Crystal	Symmetry	Case	Functional	Result
ZrTaB4	R-3m	(0001) surface	ML-r2SCAN meta-GGA	work function 4.34 eV
NdGa2SbSe3S3	P21/m	-	ML-r2SCAN meta-GGA	electronic permittivity by r2SCAN 7.38